formula; space group; theory; remark; result
SrAs(101̄0)/GaAs(110) heterojunction; -; ML-r2SCAN+rVV10 with HSE06 band edges; -; valence offset (film less substrate) 0.07 eV
MnGa2Si3; Pmm2; ML-r2SCAN; -; shear modulus 57 GPa
(101̄0) Cd₆BeTe₇ surface; R3; ML-r2SCAN+rVV10; -; surface energy 0.35 J/m²
a-GeSeS (atomic ratio Ge:Se:S = 32:46:22); -; ML-r2SCAN with HSE06's shift; "a learned potential made the glass; this method failed a lab check"; estimated Tauc gap 1.74 eV